Approximate values from a learned model for possibly hypothetical materials (not first-principles results):

We ran ML-r2SCAN with hybrid band edges on Ge with an amorphous Ti<sub>0.5</sub>Ga<sub>0.5</sub>O<sub>1.07</sub>N<sub>0.46</sub> overlayer (remark: a learned potential made the glass; this method failed a lab check) and found that its CBO (insulator minus the semiconductor) is 1.10 eV.
We ran ML-r2SCAN with hybrid band edges on amorphous Al0.7Mg0.3O1.35 on GaN (remark: a learned potential made the glass; this method failed a lab check) and found that its CBO (insulator minus the semiconductor) is 2.18 eV.